Calculated results with some random noise added

[approximate HSE06 hybrid DFT] CuAu-type In0.5Ga0.5As, zinc–hydrogen complex (Zn(Ga)–H(i)), ordered mixed crystal: complex binding energy for Zn(Ga)′ + H(i)^{•} → (Zn(Ga)–H(i))^{×} (positive if bound) = 0.96 eV
[approximate HSE06 hybrid DFT] InGaZnO4 (P2/m), Sn on Ga's site next to W on In's site, an ordered alloy (remark: Sn_Ga–W_In(+2) can rearrange into a lower defect): complex binding energy for neutral pair from neutral constituents (positive if bound) = -0.52 eV
[approximate HSE06 hybrid DFT] B1 MgO, titanium–vacancy complex (Ti(Mg)–V(O)): complex binding energy for Ti(Mg)^{••} + V(O)^{•} → (Ti(Mg)–V(O))^{•••} (positive if bound) = -1.02 eV
[approximate HSE06 hybrid DFT] Si-I, antimony–antimony complex (Sb(Si)–Sb(Si)): complex binding energy for Sb(Si)^{•} + Sb(Si)^{•} + e⁻ → (Sb(Si)–Sb(Si))^{•} (positive if bound) = -0.27 eV
[approximate HSE06 hybrid DFT] 4H-SiC (P63mc), hydrogen–oxygen complex (H(i)–O(i)): complex binding energy for H(i)′ + O(i)^{×} → (H(i)–O(i))′ (positive if bound) = 1 eV
[approximate HSE06 hybrid DFT] ZB GaAs, indium–selenium complex (In(Ga)–Se(As)): complex binding energy for neutral pair from neutral constituents (positive if bound) = -0.17 eV
[approximate HSE06 hybrid DFT] monoclinic HfO2 (P21/c), C on O's site next to Ta on Hf's site (remark: the host may rearrange around C_O–Ta_Hf(+5); C_O–Ta_Hf(+5) may not be converged): complex binding energy for C(O)^{••••} + Ta(Hf)^{•} → (C(O)–Ta(Hf))^{•••••} (positive if bound) = -0.92 eV
[approximate HSE06 hybrid DFT] ZrSiO4 (I41/amd), nitrogen–vacancy complex (N(O)–V(O)): complex binding energy for N(O)′ + V(O)^{×} → (N(O)–V(O))′ (positive if bound) = 0.31 eV
[approximate HSE06 hybrid DFT] diamond (C), nitrogen–oxygen complex (N(C)–O(C)): complex binding energy for N(C)^{×} + O(C)^{×} → (N(C)–O(C))^{×} (positive if bound) = 4.62 eV
[approximate HSE06 hybrid DFT] HfSiO4 (I41/amd), Si on Hf's site next to Y on Hf's site: complex binding energy for n-type limit, E_F = E_c (positive if bound) = -0.74 eV
[approximate HSE06 hybrid DFT] zinc-blende GaP (F-43m), O on P's site next to a vacancy of P (remark: the host may rearrange around O_P–v_P(0); O_P–v_P can rearrange into a lower defect; v_P can rearrange into a lower defect): complex binding energy for neutral pair from neutral constituents (positive if bound) = 1.75 eV
[approximate HSE06 hybrid DFT] ordered Hf0.5Zr0.5O2 (Pc), nitrogen–titanium complex (N(O)–Ti(Hf)), ordered mixed crystal: complex binding energy for N(O)′ + Ti(Hf)^{×} → (N(O)–Ti(Hf))′ (positive if bound) = -0.07 eV
[approximate HSE06 hybrid DFT] bixbyite In2O3 (Ia-3), nitrogen–zinc complex (N(O)–Zn(In)): complex binding energy for N(O)^{•••} + Zn(In)′ → (N(O)–Zn(In))^{••} (positive if bound) = 2.25 eV
[approximate HSE06 hybrid DFT] β-Ga2O3 (C2/m), Li on Ga's site next to Si on Ga's site: complex binding energy for Li(Ga)^{×} + Si(Ga)^{•} → (Li(Ga)–Si(Ga))^{•} (positive if bound) = 0.93 eV
[approximate HSE06 hybrid DFT] alpha-quartz SiO2, carbon–sulfur complex (C(O)–S(O)): complex binding energy for neutral pair from neutral constituents (positive if bound) = 0.97 eV
[approximate HSE06 hybrid DFT] rutile SnO2 (P42/mnm), Al on Sn's site next to In on Sn's site: complex binding energy for Al(Sn)^{×} + In(Sn)^{×} → (Al(Sn)–In(Sn))^{×} (positive if bound) = 0.1 eV